Estimates, from a fitted model

# ML-estimated enthalpy of formation [eV/atom]; ML-estimated volume per atom [Å³]
In3 Th5 (P6_3/mcm) | -0.39, 30.6
Np1 Rh4 | -0.38, 16.17
PaBiO4 | -2.85, 13.85
As11 P1 Pu1 Rb3 | -0.45, 28.7
CaO4U (Pbcm) | -3.43, 13.67
Au4 Th1 | -0.51, 19.86
Cu2 U3 (P4/mbm) | -0.01, 19.69
Al2 O6 Pb1 Th1 | -3.15, 11.34
Th51 Zr14 | -0.10, 30.7
Np1 Zn3 | -0.24, 18.30
O3 Pu1 Zn1 | -2.78, 12.38
O3 Pu1 Sr1 (Pnma) | -3.45, 15.41
Pt5 U2 | -0.82, 18.20
Ir0.8645Th0.0455Se2 | -0.48, 19.39
Na6 Nd1 O14 Rb1 U3 | -2.87, 15.04
Cu3 Th1 (Pm-3m) | -0.18, 17.33
Ba2 Ca1 O6 U1 | -3.43, 16.24
Cs1 O3 U1 (Pm-3m) | -3.16, 17.12
PaI4 | -1.15, 40.0
Pt3 Th1 | -1.05, 18.37
K6U2Te2O13 | -2.38, 17.74
U0.9Ti2.1O6 | -3.42, 12.18
Cs4 O18 S3 U2 | -2.37, 18.79
Ag2UO4 | -1.97, 14.49
C3 Np1 S7 | -0.30, 24.1
RaMn6Nb3 | -0.07, 16.98
ThAg3 | -0.16, 21.3
uranium dialuminide | -0.31, 19.94
Y2.9Th0.1Fe5S12 | -1.25, 19.80
Cl1 Na1 O9 Pu3 | -2.78, 14.25
O4 U1 Zn1 (Pbcn) | -2.77, 12.55